## FeRh10B3 [Fm-3m], neutral B vacancy, B-rich
ML-r²SCAN results
energy of formation: 1.77 eV

## Sc2TaS [P4/mmm], neutral S vacancy, S-rich
ML-r2SCAN+rVV10 results
energy of formation: 4.73 eV